Estimates, from a fitted model

ML-estimated lattice thermal conductivity [W/m·K]
intermetallic Sr4AlFe, 1.2
ordered CaBe2Al6As1.5P6.5, 9
NbAg3Sb7, 1.0
ordered InSb0.25P0.75, 15
terbium boride (Tb3B2) [P4/mbm], 6.9
zirconium aluminum antimonide (Zr10Al2Sb5), 5.3
europium indium aluminum antimonide (Eu0.95In3.4Al0.6Sb12), 0.9
MgCd2Sb2, 0.74
Pr0.9Fe3.99Ba0.01Sb12, 1.3
MnPdGa6, 2.0
silver indium zinc selenide (Ag0.91InZn0.09Se2), 0.41
calcium strontium chromium antimonide (Ca0.196Sr0.784Cr4Sb12.08), 1.3
intermetallic HoInCd, 3.1
Te3Rh2, 4.5
dysprosium cobalt nickel antimonide (Dy0.85Co0.98Ni0.02Sb), 2.5
CoTc2TeP7, 11